Machine-learning estimates, not calculations

molybdenite (MoS2) [P63/mmc, No. 194], K(Mo)–Mg(Mo) pair; ML-estimated hybrid DFT (HSE06) (remark: shallow levels aren't counted); transition level ε(0/1-) measured from the VBM 0.4 eV